| Crystal | Symmetry | Theory | Result |
|---|---|---|---|
| orthorhombic Pd5Zn | Cmmm | ML-DFT-r2SCAN | spectral width of the hyperbolic regime 0.00 eV |
| tetragonal Ca2MgNb2Al7 | P4mm | ML-DFT-r2SCAN | free-carrier plasma energy without interband screening 3.2 eV |